Surrogate-model predictions

Q: What does ML-estimated HSE06 give for Ge at a site normally held by Si and Se occupying one O site on neighbouring sites in quartz (SiO2) (P3221)?
A: The energy released by the reaction Ge_Si(0) + Se_O(0) → Ge_Si–Se_O(0) is 0.53 eV.

Task: estimate the estimated r2SCAN result for He interstitial [0] in β-Ga2O3.
Answer: migration barrier 0.56 eV

Task: estimate the surrogate HSE06 result for Ga at a site normally held by As paired with a single Al atom replacing As at nearest-neighbour distance in zinc-blende AlAs (F-43m) (remark: shallow levels aren't counted).
Answer: location of ε(0/-1) above the valence band edge 0.97 eV

Q: What does ML-estimated HSE06 give for a single N vacancy immediately neighbouring a single Be interstitial in β-Si3N4?
A: The binding energy of the complex formed via v_N(-1) + Be_i(0) → v_N–Be_i(-1) is 2.71 eV.